Machine-learning estimates, not calculations

ML-estimated r2SCAN+rVV10 predicts that osmium diphosphide (101) (Pnnm) deposited on magnesium aluminate (100) (Fd-3m) has a work of separation W_sep of 1.98 J m-2.
ML-estimated r2SCAN+rVV10 predicts that PtSb(10-10) (P63/mmc) deposited on tantalum dioxide (110) (P42/mnm) has a work of separation W_sep of 0.73 J m-2.
ML-estimated r2SCAN+rVV10 predicts that hafnium dihydride (101) (I4/mmm) deposited on Pt5Se4(001) (P21/c) has a work of separation W_sep of 1.76 J m-2.
ML-estimated r2SCAN+rVV10 gives palladium monogermanide (101) (Pnma) deposited on molybdenum digermanide (100) (Pnma) a work of separation W_sep of 3.24 J m-2.
ML-estimated r2SCAN+rVV10 gives NbPd3(001) (I4/mmm) deposited on AlInAs2(001) (P-4m2) [zincblende (100)] (remark: this method failed a lab check: work of separation) a work of separation W_sep of 2.27 J m-2.
ML-estimated r2SCAN+rVV10 predicts that Pm-3m TmAu(100) on Pm-3m LaMg(110) has a work of separation W_sep of 2.34 J m-2.
ML-estimated r2SCAN+rVV10 gives HfPdSn(110) (F-43m) deposited on indium monoselenide (0001) (R3m) a work of separation W_sep of 0.82 J m-2.
ML-estimated r2SCAN+rVV10 predicts that zirconium dihydride (101) (I4/mmm) deposited on LiZn(100) (Fd-3m) has a work of separation W_sep of 1.74 J m-2.
ML-estimated r2SCAN+rVV10 gives InGaSb2(112) (P-4m2) [zincblende (110)] deposited on magnesium fluoride (100) (P42/mnm) a work of separation W_sep of 0.34 J m-2.
ML-estimated r2SCAN+rVV10 gives the lithium(110)/N-terminated ditantalum nitride (0001) interface (remark: this method has passed no lab check, and failed one on pairs that react) a work of separation W_sep of 2.77 J m-2.
ML-estimated r2SCAN+rVV10 gives calcium pyrovanadate (100) (P-1) deposited on scandium tantalate (010) (P2/c) a work of separation W_sep of 1.26 J m-2.
ML-estimated r2SCAN+rVV10 predicts that Ca2ZnN2(110) (I4/mmm) deposited on zinc germanium nitride (100) (Pna21) has a work of separation W_sep of 1.6 J m-2.
ML-estimated r2SCAN+rVV10 predicts that LaMg2(100) (Fd-3m) deposited on TbNiSb(110) (F-43m) (remark: this method failed a lab check: work of separation) has a work of separation W_sep of 1.97 J m-2.
ML-estimated r2SCAN+rVV10 predicts that ErMg(111) (Pm-3m) deposited on boron subarsenide (01-12) (R-3m) (remark: this method failed a lab check: work of separation) has a work of separation W_sep of 3.19 J m-2.
ML-estimated r2SCAN+rVV10 predicts that YZn(100) (Pm-3m) deposited on nickel nitride (11-21) (P6322) has a work of separation W_sep of 3.91 J m-2.
ML-estimated r2SCAN+rVV10 gives hafnium trisulfide (001) (P21/m) deposited on AlInP2(100) (P-4m2) [zincblende (110)] a work of separation W_sep of 0.26 J m-2.
ML-estimated r2SCAN+rVV10 predicts that hafnium dihydride (101) (I4/mmm) deposited on samarium(0001) (P63/mmc) has a work of separation W_sep of 2.12 J m-2.
ML-estimated r2SCAN+rVV10 predicts that SrMg2As2(10-11) (P-3m1) deposited on BaMg2P2(10-11) (P-3m1) has a work of separation W_sep of 1.31 J m-2.
ML-estimated r2SCAN+rVV10 gives SmRh(110) (Pm-3m) deposited on lanthanum bismuthide (100) (Fm-3m) a work of separation W_sep of 1.54 J m-2.
ML-estimated r2SCAN+rVV10 predicts that Ta2AlC(0001) (P63/mmc) deposited on tantalum diboride (0001) (P6/mmm) has a work of separation W_sep of 6.73 J m-2.
ML-estimated r2SCAN+rVV10 predicts that bismuth(01-12) (R-3m) deposited on magnesium metavanadate (001) (C2/m) (remark: this method failed a lab check: work of separation) has a work of separation W_sep of 0.28 J m-2.
ML-estimated r2SCAN+rVV10 predicts that Pbca PdS2(001) on P-6m2 GaSe(0001) has a work of separation W_sep of 0.28 J m-2.
ML-estimated r2SCAN+rVV10 predicts that NdZn(100) (Pm-3m) deposited on Zr3AlN(021) (Cmcm) has a work of separation W_sep of 2.84 J m-2.
ML-estimated r2SCAN+rVV10 predicts that Pm-3m TbHg(110) on Pnnm CrB4(001) has a work of separation W_sep of 3.04 J m-2.